Ru₃Co₃O₆F₁₆ (space group #15); ML-r2SCAN; isotope-pure κ_ph at T = 300 K, averaged over directions (BTE, r2SCAN) 1.5 W/mK